Properties predicted by machine learning for known or invented materials:

Calculations on Au2Hf2O5 in C2 with ML-r²SCAN and HSE06 yield a total infrared intensity of 8555 km/mol.
With ML-r²SCAN+U and HSE06, we obtain for CrO24Ta3V6 in R3 a total infrared intensity of 48618 km/mol.
With ML-r²SCAN+U+rVV10 and HSE06, we obtain for Pd2WF8 in P-1 a total infrared intensity of 3504 km/mol.
Calculations on B7Cr8InO48Te8 in P213 with ML-r²SCAN+U and HSE06 yield a total infrared intensity of 33079 km/mol.
Calculations on H4LiN2O6RbS2 in P-1 with ML-r2SCAN yield a total infrared intensity of 6773 km/mol.
With ML-r2SCAN, we obtain for BiHfO6Pa in P-31c a total infrared intensity of 12098 km/mol.
Calculations on Ag2P2S6 in Immm with ML-r²SCAN+rVV10 and r²SCAN yield a total infrared intensity of 1929 km/mol.
Calculations on Ba3BiNaO6 in R-3c with ML-r2SCAN yield a total infrared intensity of 6433 km/mol.
With ML-PBEsol+U, we obtain for Mg6ZrO8 in Fm-3m a total infrared intensity of 9991 km/mol.
Calculations on F8Ge2W in P-1 with ML-r²SCAN+U+rVV10 and HSE06 yield a total infrared intensity of 4156 km/mol.
With ML-r²SCAN+rVV10 and r²SCAN, we obtain for Mg3O14Se3Tl4 in P312 a total infrared intensity of 11772 km/mol.
Calculations on Nd4Fe2O7 in I-4m2 with ML-r2SCAN yield a total infrared intensity of 12221 km/mol.
Calculations on YIrF7 in P21/c with ML-r2SCAN yield a total infrared intensity of 3040 km/mol.
Calculations on AgCuO4Y2 in P-6m2 with ML-r2SCAN yield a total infrared intensity of 4900 km/mol.
With ML-r2SCAN, we obtain for Na2CrHf2S6 in C2/m a total infrared intensity of 3832 km/mol.
Calculations on C16H12N4O22Rb2U in P-1 with ML-r²SCAN+U and HSE06 yield a total infrared intensity of 32299 km/mol.
With ML-r²SCAN+U and HSE06, we obtain for Cu5O6Ta in P-1 a total infrared intensity of 7954 km/mol.
Calculations on Bi3Mn9O30Sr3Te in P-1 with ML-r2SCAN yield a total infrared intensity of 29062 km/mol.
With ML-r2SCAN, we obtain for O12Sr4TiZr3 in P1 a total infrared intensity of 29301 km/mol.
Calculations on RbYTe2 in P63/mmc with ML-r2SCAN yield a total infrared intensity of 761 km/mol.
Calculations on InHfSbO6 in P-31c with ML-r2SCAN yield a total infrared intensity of 7318 km/mol.
With ML-r2SCAN, we obtain for GeLi2O3 in P21 a total infrared intensity of 3055 km/mol.
Calculations on NdS6Tb3 in P21/m with ML-r²SCAN and PBEsol yield a total infrared intensity of 5030 km/mol.
With ML-r2SCAN, we obtain for AgBaFTe in P4/nmm a total infrared intensity of 828 km/mol.
Calculations on BaBr2O6 in C2/c with ML-r²SCAN+rVV10 and r²SCAN yield a total infrared intensity of 3359 km/mol.
Calculations on HoKS2 in P63/mmc with ML-r²SCAN+rVV10 and r²SCAN yield a total infrared intensity of 1390 km/mol.
Calculations on AlBeBrNa4O12Si4 in I-4 with ML-r2SCAN yield a total infrared intensity of 13504 km/mol.
Calculations on PPbS in P213 with ML-r2SCAN yield a total infrared intensity of 1024 km/mol.
Calculations on Se3SnSr in Pnma with ML-r2SCAN yield a total infrared intensity of 1387 km/mol.
With ML-r2SCAN, we obtain for CsSbF6 in R-3 a total infrared intensity of 1306 km/mol.
With ML-r2SCAN, we obtain for BaNd2O7Sc2 in P42/mnm a total infrared intensity of 11857 km/mol.
With ML-r2SCAN, we obtain for HfTh3Zr2Ge6N16 in Pmma a total infrared intensity of 33725 km/mol.